A fitted model's guesses for materials that may not exist (not calculations)

Calculations on BaNbSn intermetallic [P4/nmm, no. 129] with ML-r2SCAN yield a predicted band-gap energy of 0.0 eV.
With ML-r2SCAN, we obtain for Sb4TeS5 [Pmc21] (temperature: 300) an isotopically pure average lattice thermal conductivity at 300 K (r2SCAN, BTE) of 0.9 W m⁻¹ K⁻¹.
Calculations on crystalline W$_3$Ru on an Al$_2$O$_3$ substrate with ML-r2SCAN (remark: a learned potential made the glass; this method failed a lab check) yield an eWF of 4.5 eV.
With ML-r²SCAN+rVV10 with HSE06 band edges, we obtain for PbSe(100) (Fm$\bar{3}$m)/AlO$_2$H(100) (Pnma), fit 2 a valence-band offset (PbSe minus AlO$_2$H) of 3.6 eV.